Surrogate-model predictions

We ran estimated HSE06 on a complex of lanthanum at an aluminum site and a cobalt interstitial in sapphire (Al2O3) and found that its binding energy (attraction positive) for La_Al(0) + Co_i(+3) → La_Al–Co_i(+3) is 0.51 eV.
We ran ML-estimated HSE06 on the Mn_i defect as a nearest neighbour of N occupying one Si site in silicon and found that its defect-pair binding energy for N_Si(-1) + Mn_i(+1) → N_Si–Mn_i(0) is 2.25 eV.
We ran ML-estimated HSE06 on the first-neighbour pair formed by a single O vacancy and one P atom in place of a host O atom in beta-Ga2O3 (space group C2/m) and found that its binding energy (positive if they attract) (P_O(-1) + v_O(0) → P_O–v_O(-1)) is 0.41 eV.
We ran estimated HSE06 on a complex of a Be_Hf substitution and an extra, interstitial Na atom in HfO2 (space group Pca21) and found that its binding energy (Fermi level at the host's own trapped hole's level) is 0.9 eV.